Predictions of a model fitted to DFT for materials that may not exist (not first-principles results).

With ML-HSE06, we obtain for the (110) surface of CaAl4O7 in C2/c (from the bulk band edges) an E_vac − E_VBM of 7.15 eV.